monoclinic CuGa₂RhS₅ (space group #6), Na on the Ga site (Na(Ga)); an ML model of the study of a defect (r2SCAN+rVV10, against HSE06's band edges) (remark: further charges may be stable); defect formation energy for a midgap Fermi level, minimized over the allowed atomic chemical potentials 1.31 eV
amorphous Ge16Se47S37; ML-r2SCAN+rVV10 (remark: a learned potential made the glass); mass density (ρ) 3.40 g/cm³
HfCo₂ on top of β-Ga₂O₃(2̄01); ML-r2SCAN with HSE06 band edges (remark: this method failed a lab check); electron Schottky barrier -0.21 eV
ErAs on top of H-terminated diamond(111); ML-r2SCAN meta-GGA; interface energy per unit area 0.29 J/m2
film of F4̄3m ZnTe(100) on Fm3̄m LiF(100); ML-r2SCAN+rVV10 (remark: this method failed a lab check); ideal work of separation 0.26 J/m2
tetragonal F₆FeRb₂Sb (space group #139); ML-r2SCAN+U+rVV10 (remark: without LO-TO splitting); ω_max(Γ) 486 cm⁻¹
Ti(0001) coating on PbF₂(111); ML-r2SCAN+rVV10 with HSE06 band edges; electron Schottky barrier 2.06 eV
tetragonal Al₄La (space group #139); ML-r2SCAN meta-GGA; rigidity modulus 27.9 GPa
Cd2TeS (space group P-4m2), (112) surface; ML-r2SCAN+rVV10; ionization energy 5.77 eV
crystalline MoOs gate on amorphous ZrO₂; ML-r2SCAN meta-GGA (remark: a learned potential made the glass; this method failed a lab check); WF_eff 4.21 eV
cubic Al₈Hf₇Sr (space group #225); ML-r2SCAN meta-GGA; formation energy per atom -0.29 eV/atom
NaRbNpCl6 (space group P-31c); ML-r2SCAN+rVV10; hole effective mass mh* 37 m₀